amorphous Zr74Nb26 by ML-DFT (r2SCAN) (remark: a learned potential made the glass; the modulus is about 15% above a fully relaxed glass's) → tensile modulus 66 GPa
monolayer SnO on Co(10-10) by ML-r²SCAN+rVV10 → Wad (unrelaxed) 1.62 J/m^2
orthorhombic Ag2SiSe3 [Cmc2_1, No. 36] by ML-DFT (r2SCAN) → electronic contribution to the dielectric constant from r2SCAN 7.54
orthorhombic NaBr·H2O [Cmcm, No. 63], Br interstitial (Br_i) by ML-hybrid DFT (HSE06) (remark: further charges may be stable) → trap level Et − Ev (+1/0) 2.00 eV
monoclinic AgSc2O2(PO4) [P2_1/c, No. 14] by ML-r²SCAN+rVV10 → estimated energy band gap 3.08 eV
orthorhombic MgSiN2 [Pna2_1, No. 33], Ni replacing Mg (Ni_Mg) by ML-r²SCAN with HSE06 band edges (remark: further charges may be stable) → trap level Et − Ev (0/-1) 3.54 eV
IrAl2Ga4 [R-3m] by ML-DFT (r2SCAN) → bulk elastic modulus 102 GPa
triclinic K3Ce3NpS8 [P-1, No. 2] by ML-hybrid DFT (HSE06) → formation enthalpy -2.03 eV/atom
tetragonal Zn2NCl [I4/m, No. 87] by ML-DFT (r2SCAN) → static dielectric constant ε0 12.0
Te0.68Ge0.3La0.02 glass by ML-r²SCAN+rVV10 (remark: a learned potential made the glass) → energy of formation 0.03 eV/atom
monoclinic RbKAuBi [P2_1/m, No. 11], neutral missing Au atom (V_Au), Au-rich regime by ML-r²SCAN+rVV10 → formation energy 1.17 eV
triclinic Au3Fe(NO2)4(NO3)16 (10-2) surface [P-1, No. 2] by ML-r²SCAN+rVV10 → IP 7.84 eV
In0.47Si0.35Zn0.14Ga0.04O1.6 glass by ML-r²SCAN+rVV10 (remark: a learned potential made the glass) → tensile modulus 90 GPa
tetragonal Cs2CaYbBi2 [P-4m2, No. 115] by ML-r²SCAN+rVV10 → formation enthalpy -0.89 eV/atom
VCoSi on AlGaSb2(001) by ML-DFT (r2SCAN) → interface energy per unit area 1.65 J/m^2
Co(0001) bonded to scheelite-type CaWO4(001) by ML-r²SCAN+rVV10 with HSE06 band edges → n-type SBH 1.36 eV
hexagonal Gd3CdAlS7 [P6_3, No. 173], In replacing Cd (In_Cd) by an ML model of the study of a defect (r²SCAN+rVV10, against HSE06's band edges, with one trapped carrier's self-interaction removed) (remark: further charges may be stable) → ΔHf of the defect at EF = E_VBM + Eg/2 in its most favorable growth limit 0.17 eV
CdAlAsSe [R3m], Nd on Cd's site by ML-hybrid DFT (HSE06) (remark: further charges may be stable; 4f levels left out) → trap level Et − Ev (+1/0) 2.01 eV
cubic AgAsO3 (100) surface [F-43m, No. 216] by ML-DFT (r2SCAN) → E_surf 0.70 J/m^2
Al(111) on LaAlO3(10−10) (rhombohedral perovskite structure) by ML-r²SCAN+rVV10 (remark: this method failed a lab check) → work of separation W_sep 0.99 J/m^2
ZnSe/Zn0.875Cd0.125S0.1875Se0.8125 on Ge(001) by ML-HSE06 + spin-orbit coupling (remark: this method failed a lab check) → barrier height for electrons going from ZnSe to Zn0.875Cd0.125S0.1875Se0.8125 -0.11 eV
ScCu on a Si(111) substrate, with segregated Hf by ML-r²SCAN with HSE06 band edges (remark: this method failed a lab check) → n-type SBH 0.16 eV
Cmcm Nb2B3(010) on P-43m Cu3VSe4(110) by ML-r²SCAN+rVV10 (remark: this method failed a lab check) → work of separation W_sep 2.30 J/m^2
Te0.57Se0.27As0.16 glass by ML-r²SCAN with HSE06's shift (remark: a learned potential made the glass; this method failed a lab check) → estimated E_Tauc 0.70 eV
tetragonal Au5AsO [P4/mmm, No. 123] by ML-DFT (r2SCAN) → bulk elastic modulus 120 GPa
Ca2FeAlO5 [Ima2], neutral O vacancy, O-rich by ML-r²SCAN+U → formation energy 4.49 eV
orthorhombic Na4BaAs2 [Cmmm, No. 65] by ML-r²SCAN+rVV10 → effective hole mass 0.94 m_e
MgBe3Se3S [Pmn21], carriers: holes by ML-HSE06 with spin-orbit coupling where it matters, averaged at 300 K, over all directions → HSE06 mean hole effective mass mh* 0.76 m_e
tetragonal CdGeAs2(100) on top of tetragonal ThOSe(001) by ML-r²SCAN+rVV10 with HSE06 band edges → barrier height for holes going from CdGeAs2 to ThOSe 1.23 eV
amorphous Al62Zr29Hf5Y4 oxynitride with 43% N by ML-r²SCAN+rVV10 (remark: a learned potential made the glass) → mass density ρm 4.47 g/cm3
monoclinic Bi2SO5 [P2/c, No. 13] by ML-DFT (r2SCAN) → electron effective mass 0.74 m_e
P63/mmc ScTe(10-10) on P63/mcm Zr5Ge3(10-10) by ML-r²SCAN+rVV10 (remark: this method failed a lab check) → work of separation W_sep 1.81 J/m^2